Machine-learning estimates, not calculations

According to ML-predicted DFT-HSE06, the Fe interstitial paired with a B dopant on a Ga site (Fe_i–B_Ga) in monoclinic Ga2O3 has a binding energy (positive if they attract) (Fermi level at the host's own trapped hole's level) of 0.48 eV.
According to ML-predicted DFT-HSE06, the Cr interstitial paired with a Ti dopant on a Mg site (Cr_i–Ti_Mg) in MgO has a binding energy (positive if they attract) (Ti_Mg(+1) + Cr_i(+2) → Ti_Mg–Cr_i(+3)) of -0.61 eV.
According to ML-DFT-HSE06, Sn on La's site next to Zr on La's site in hexagonal La2O3 (space group P-3m1) has a binding energy (positive if they attract) (Sn_La(-3) + Zr_La(-1) → Sn_La–Zr_La(-4)) of 0.34 eV.
According to surrogate DFT-HSE06, an O vacancy defect paired with a Mn dopant on a Hf site (Vac_O–Mn_Hf) in ordered Hf0.5Zr0.5O2 (space group Pc, No. 7) (an ordered alloy) has a binding energy (positive if they attract) (Mn_Hf(-3) + v_O(-1) → Mn_Hf–v_O(-4)) of 0.43 eV.
At the ML-DFT-HSE06 level, a Cu dopant on a Hf site paired with a Ca dopant on a Hf site (Cu_Hf–Ca_Hf) in ferroelectric orthorhombic HfO2 shows a binding energy (positive if they attract) (Ca_Hf(-2) + Cu_Hf(0) → Ca_Hf–Cu_Hf(-2)) of 1 eV.
At the ML-predicted DFT-HSE06 level, a Nb dopant on a B site paired with a Mg dopant on a B site (Nb_B–Mg_B) in h-BN (space group P63/mmc, No. 194) shows a binding energy (positive if they attract) (Mg_B(0) + Nb_B(+2) → Mg_B–Nb_B(+2)) of 1.38 eV.
According to estimated DFT-HSE06, an Y dopant on a Ga site paired with an In dopant on a Ga site (Y_Ga–In_Ga) in GaN has a binding energy (positive if they attract) (between neutral defects) of -0.05 eV.
According to surrogate DFT-r2SCAN, diffusion of the Hf_Ge-Vac_Ge complex in Ge (q=+1) has a migration barrier of 1.73 eV.
At the surrogate DFT-r2SCAN level, Br_i migration in rhombohedral LiTaO3 (q=+3) shows a migration barrier of 1.88 eV.
At the ML-estimated DFT-HSE06 level, Y on Zn's site next to interstitial C in zinc-blende ZnS (space group F-43m) (remark: shallow levels aren't counted) shows a transition level below conduction band (+2/+1) of 2.78 eV.
At the ML-DFT-HSE06 level, the vanadium interstitial paired with interstitial Si in α-quartz SiO2 (space group P3221, No. 154) shows a binding energy (positive if they attract) (Fermi level at the valence band's top) of -2.48 eV.
At the ML-estimated DFT-HSE06 level, a Te dopant on an As site paired with a Sb dopant on an In site (Te_As–Sb_In) in CuAu-I ordered In0.5Ga0.5As (an ordered alloy) shows a binding energy (positive if they attract) (Sb_In(+2) + Te_As(+1) + 2 e⁻ → Sb_In–Te_As(+1)) of -0.4 eV.
At the estimated DFT-HSE06 level, a W dopant on a Ca site paired with a Na dopant on a Ca site (W_Ca–Na_Ca) in alpha-CaF2 shows a binding energy (positive if they attract) (Na_Ca(-1) + W_Ca(-1) → Na_Ca–W_Ca(-2)) of -0.26 eV.
According to ML-predicted DFT-HSE06, the F interstitial paired with the Co interstitial (F_i–Co_i) in monoclinic ZrO2 (remark: shallow levels aren't counted) has a transition level above valence band (+2/+1) of 1.35 eV.
According to ML-estimated DFT-HSE06, the Be interstitial paired with Pd at a substitutional site (Be_i–Pd_Si) in Si has a binding energy (positive if they attract) (Fermi level at the conduction band's bottom) of 1.1 eV.
According to ML-predicted DFT-r2SCAN, diffusion of the Zn_Ir-Vac_Ir complex in Ir has a migration barrier of 2.32 eV.
At the ML-DFT-HSE06 level, the Mn interstitial paired with an O vacancy defect (Mn_i–Vac_O) in bixbyite In2O3 (space group Ia-3, No. 206) shows a binding energy (positive if they attract) (Fermi level at the conduction band's bottom) of 0.89 eV.
According to surrogate DFT-HSE06, the F interstitial paired with an Al dopant on a C site (F_i–Al_C) in 4H-SiC (remark: shallow levels aren't counted) has a transition level above valence band (+1/0) of 1.29 eV.
At the ML-predicted DFT-HSE06 level, Bi at a substitutional site paired with B at a substitutional site (Bi_C–B_C) in diamond (C) shows a binding energy (positive if they attract) (B_C(-1) + Bi_C(-1) → B_C–Bi_C(-2)) of -0.85 eV.
At the ML-DFT-HSE06 level, Mn on In's site next to a vacancy of In in zinc-blende InP (space group F-43m) (remark: shallow levels aren't counted) shows a transition level above valence band (-2/-3) of 1.07 eV.
At the ML-DFT-HSE06 level, a Se dopant on an O site paired with a C dopant on an O site (Se_O–C_O) in corundum (Al2O3) shows a binding energy (positive if they attract) (Fermi level at the conduction band's bottom) of 0.75 eV.
At the ML-predicted DFT-r2SCAN level, Nb migration by the interstitial mechanism in GaP (space group F-43m) (zinc-blende, charge +3) shows a migration barrier of 1.78 eV.
According to ML-DFT-HSE06, As on Ti's site next to Cl on O's site in anatase TiO2 (space group I41/amd) (remark: shallow levels aren't counted) has a transition level above valence band (+2/0) of 3.22 eV.
At the surrogate DFT-r2SCAN level, Ba migration by the vacancy mechanism in Co (space group P63/mmc) (hcp, on Co's site, paired with a vacancy of Co) shows a migration barrier of 1.54 eV.